Formula	Space group	Case	Theory	Remark	Result
monoclinic YSi$_2$	C2/m	(100) face	ML-r²SCAN	-	E$_{vac}$ − E$_F$ 4.0 eV
NiSi2 on ZnTe(110)	-	-	ML-r²SCAN	-	interfacial energy σ 1.1 J/m2
In0.25Al0.1875Ga0.5625As/GaAs0.5P0.5 on GaAs0.6875P0.3125(110)	-	-	ML-HSE06+SOC	this method failed a lab check	E$_v$(In$_{0.25}$Al$_{0.1875}$Ga$_{0.5625}$As) - E$_v$(GaAs$_{0.5}$P$_{0.5}$) 0.3 eV
crystalline Ti3ScC4 on amorphous SiO2	-	-	ML-r²SCAN	a learned potential made the glass; this method failed a lab check	effective work function 3.6 eV
VN(001)–Pb(001) interface	-	-	ML-r²SCAN+rVV10	this method failed a lab check	work of separation 0.8 J/m2
MgZnS2	P-4m2	F on S's site	ML-r²SCAN with HSE06 band edges	further charges may be stable	trap level E$_t$ − E$_v$ (-/0) 3.2 eV
rhombohedral Li$_2$ScIO$_6$	R3	C atom occupying an O lattice site ($\mathrm{C_{O}}$)	ML-r²SCAN with HSE06 band edges	further charges may be stable	trap level E$_t$ − E$_v$ (0/+) 3.2 eV
BaSi$_6$ contact to diamond(110)	-	-	ML-r²SCAN with HSE06 band edges	this method failed a lab check	Schottky barrier to the conduction band 4.2 eV
monoclinic K$_2$OCl$_2$	C2/m	neutral Cl vacancy defect ($\mathrm{Vac_{Cl}}$), Cl-rich growth conditions	ML-r²SCAN	-	formation enthalpy 3.6 eV
LiCoPtSb	P4/nmm	-	ML-r²SCAN	-	formation energy per atom -0.3 eV atom⁻¹
HgCdS (Hg fraction 0.625)/InAs$_{0.25}$P$_{0.375}$Sb$_{0.375}$ on a (001) GaSb substrate	-	-	ML-HSE06+SOC	this method failed a lab check	E$_c$(InAs$_{0.25}$P$_{0.375}$Sb$_{0.375}$) - E$_c$(Hg$_{0.625}$Cd$_{0.375}$S) 0.5 eV
Ba4O3F2	P212121	at 300 K	ML-r²SCAN	-	lattice thermal conductivity κ$_l$ in the absence of isotopic disorder 1.1 W/m-K
Pd3B	Pnma	B and Pd on each other's sites, charge: 0	ML-r²SCAN	-	antisite pair formation energy (nearby sites) 5.1 eV
Pt3Pb on GaP(110)	-	-	ML-r²SCAN	-	interfacial energy σ -0.4 J/m2
Si$_{21.9}$Mg$_{17.2}$O$_{60.9}$ glass	-	-	an ML model of a learned potential	-	ρ$_{mass}$ 2.5 g/cm^3
monoclinic Al$_2$Ni$_4$Sn$_{12}$Sb$_3$Te$_{17}$	P2$_1$/m	-	ML-r²SCAN+rVV10	-	formation energy per atom -0.3 eV atom⁻¹